Surrogate-model predictions

[ML-r2SCAN] 4H-SiC, vanadium diffusing interstitially, q=+1: migration barrier = 2.87 eV
[surrogate HSE06] monoclinic HfO2 (space group P21/c), substitutional Cu on the Hf site paired with Cu at a site normally held by Hf at nearest-neighbour distance: complex binding energy, Cu_Hf(-2) + Cu_Hf(-2) → Cu_Hf–Cu_Hf(-4) = 0.17 eV